Machine-learning estimates for real and hypothetical materials (not simulated directly):

compound	space group	method	estimated band gap [eV]
YNiPb	Pnma	ML-DFT-r2SCAN	0.00
Sr6Mg3Ti2BiO9	P-1	ML-r²SCAN+U	0.45
Ni3AgAs3	P2/m	ML-r²SCAN+rVV10	0.00
Mn2NiZnN	P4/mmm	ML-DFT-r2SCAN	0.00